Source of all values: a machine-learned model estimating the named method's output, not calculations or measurements. Some random noise has been added.

As for an interface between Lu and Si(110) containing a substitutional C atom (remark: an idealized interface), the interface segregation energy (referenced to the dopant inside the semiconductor, negative if the best interface site attracts it) with ML-estimated r2SCAN comes out at -1.06 eV.
With exchange and correlation described by ML-estimated r2SCAN, the segregation energy (final minus initial energy as the dopant leaves the semiconductor interior for the best interface site) for an interstitial Pd atom located at the Si(110)/PtAl2 boundary (remark: an idealized interface) is -1.9 eV.
Property: relaxed work of separation (impurity left on the energetically preferred surface); system: an interface holding 4.6e14 atoms/cm² of H between Pd(001) and C-ended tungsten carbide-type WC(0001) (remark: this method has passed no lab check, and failed one on pairs that react); ML-estimated r2SCAN+rVV10 value: 3.6 J/m2.
The table lists the ML-estimated HSE06 pairing energy (isolated neutral defects minus neutral pair, positive if bound) for CdTe (F-43m) containing C substituting for Te and the Cl interstitial as nearest neighbours as 1.7 eV.
We consider Ta(110) deposited over C at 2/3 monolayer coverage on rhombohedral trifluoride-type AlF3(01-12) (remark: not checked against measurements), for which the ML-estimated r2SCAN relaxed interfacial work of separation is 0.7 J/m2.
In the case of a film of Tl(0001) on NbB(111) (CrB structure) with 2.4 atoms/nm² of C at the interface (remark: not checked against measurements), the relaxed separation energy per unit area from ML-estimated r2SCAN is 1.2 J/m².
